Surrogate-model predictions for possibly hypothetical materials.

ML-r²SCAN gives orthorhombic CaLaY₁₀Mg₁₂ in Immm a √⟨v_F²⟩ of 2.65 ×10⁵ m/s. ML-r²SCAN predicts that orthorhombic Sc₂Mg₃In in Fmmm has a √⟨v_F²⟩ of 4.31 ×10⁵ m/s. ML-r²SCAN predicts that rhombohedral Mn₂CoAs₃ in R3̄m has a √⟨v_F²⟩ of 6.08 ×10⁵ m/s. ML-r²SCAN gives Hf2Fe6Co3Si12Ir in P1 a √⟨v_F²⟩ of 2.18 ×10⁵ m/s. ML-r²SCAN gives monoclinic LaSr₃Ga₉ in C2/m a √⟨v_F²⟩ of 5.13 ×10⁵ m/s. ML-r²SCAN gives hexagonal MnOs₂ in P6₃/mmc a √⟨v_F²⟩ of 3.29 ×10⁵ m/s. ML-r²SCAN predicts that Hf2ZrCu4Si4 in Immm has a √⟨v_F²⟩ of 4.35 ×10⁵ m/s. ML-r²SCAN predicts that tetragonal Ca₅MgIn₄ in P4/mmm has a √⟨v_F²⟩ of 8.0 ×10⁵ m/s. ML-r²SCAN gives monoclinic Ca₂Co₂Ge₂N in C2/m a √⟨v_F²⟩ of 3.05 ×10⁵ m/s. ML-r²SCAN gives cubic Ir₂GaAu in Fm3̄m a √⟨v_F²⟩ of 5.68 ×10⁵ m/s. ML-r²SCAN predicts that cubic NbMg₂ in Fd3̄m has a √⟨v_F²⟩ of 3.49 ×10⁵ m/s. ML-r²SCAN predicts that tetragonal La₂AuCo₄Ge₃ in P4̄m2 has a √⟨v_F²⟩ of 2.54 ×10⁵ m/s. ML-r²SCAN gives rhombohedral YGaIn₁₇ in R3m a √⟨v_F²⟩ of 7.29 ×10⁵ m/s. ML-r²SCAN predicts that hexagonal LaCrAl in P6₃mc has a √⟨v_F²⟩ of 2.45 ×10⁵ m/s. ML-r²SCAN gives cubic Ba₆Sr₂RhPt in Fm3̄m a √⟨v_F²⟩ of 3.66 ×10⁵ m/s. ML-r²SCAN predicts that cubic La₂Rh in Fm3̄m has a √⟨v_F²⟩ of 4.53 ×10⁵ m/s.